Estimated by a model fitted to DFT

surrogate r²SCAN+rVV10 run on WC (10-10)/BaHCl (001) interface (remark: this method failed a lab check: work of separation) finished: ideal work of separation = 0.58 J m⁻²
surrogate r²SCAN+rVV10 run on I41md NbAs(101) on P-3m1 La2O3(0001) (remark: this method failed a lab check: work of separation) finished: ideal work of separation = 1.42 J m⁻²
surrogate r²SCAN+rVV10 run on Im-3m Ta(110) on Pnma Ca3SiO(110) (remark: this method failed a lab check: work of separation) finished: ideal work of separation = 1.73 J m⁻²
surrogate r²SCAN+rVV10 run on P63/mmc Cr2AlC(0001) on I4/mmm MoSi2(101) finished: ideal work of separation = 4.61 J m⁻²
surrogate r²SCAN+rVV10 run on YNi2 (110)/Mo5Si3 (110) interface finished: ideal work of separation = 4.41 J m⁻²
surrogate r²SCAN+rVV10 run on Fm-3m NdSb(100) on Fd-3m YIr2(111) finished: ideal work of separation = 2.28 J m⁻²
surrogate r²SCAN+rVV10 run on LaYO3 (001)/PbSe (110) interface finished: ideal work of separation = 1.11 J m⁻²
surrogate r²SCAN+rVV10 run on ZrTe3 (001)/TiAl3 (101) interface finished: ideal work of separation = 1.31 J m⁻²
surrogate r²SCAN+rVV10 run on Re (0001)/CuInS2 (103) interface (remark: this method failed a lab check: work of separation) finished: ideal work of separation = 2.76 J m⁻²
surrogate r²SCAN+rVV10 run on Pm-3m Ni3Si(111) on P213 CoSi(110) finished: ideal work of separation = 3.67 J m⁻²
surrogate r²SCAN+rVV10 run on P-3m1 ZrS2(0001) on Fm-3m BaS(100) finished: ideal work of separation = 0.38 J m⁻²
surrogate r²SCAN+rVV10 run on BaSnO3 (100)/KF (100) interface finished: ideal work of separation = 0.87 J m⁻²
surrogate r²SCAN+rVV10 run on NiS (10-11)/YSe (100) interface finished: ideal work of separation = 1.93 J m⁻²
surrogate r²SCAN+rVV10 run on Pm-3m HfRu(110) on P-6m2 LiPd(10-10) finished: ideal work of separation = 3.76 J m⁻²
surrogate r²SCAN+rVV10 run on NiAl (110)/Mo (110) interface finished: ideal work of separation = 4.25 J m⁻²
surrogate r²SCAN+rVV10 run on R-3c Al2O3(0001) on R-3m CaGa2As2(10-14) finished: ideal work of separation = 1.4 J m⁻²
surrogate r²SCAN+rVV10 run on TaS2 (0001)/SnS (100) interface (remark: this method failed a lab check: work of separation) finished: ideal work of separation = 0.57 J m⁻²
surrogate r²SCAN+rVV10 run on CuPd(110) on Ga2O3(0001) (corundum structure) (remark: this method failed a lab check: a work of adhesion's change between two substrates) finished: ideal work of separation = 1.52 J m⁻²
surrogate r²SCAN+rVV10 run on Bi2TeO6 (010)/Cu2ZnSnS4 (001) interface finished: ideal work of separation = 1.08 J m⁻²
surrogate r²SCAN+rVV10 run on P42/mnm MgF2(101) on P42/mnm NiF2(101) finished: ideal work of separation = 2.06 J m⁻²
surrogate r²SCAN+rVV10 run on F-43m YPtSb(110) on P63mc CdS(11-20) finished: ideal work of separation = 1.13 J m⁻²
surrogate r²SCAN+rVV10 run on Fm-3m Ir(100) on Cmcm HfGe2(010) finished: ideal work of separation = 5.33 J m⁻²
surrogate r²SCAN+rVV10 run on PbTi3O7 (001)/Cu2MgSiSe4 (010) interface finished: ideal work of separation = 0.66 J m⁻²
surrogate r²SCAN+rVV10 run on Cmcm ZrSi2(010) on R-3c Ga2O3(0001) (remark: this method failed a lab check: work of separation) finished: ideal work of separation = 2.11 J m⁻²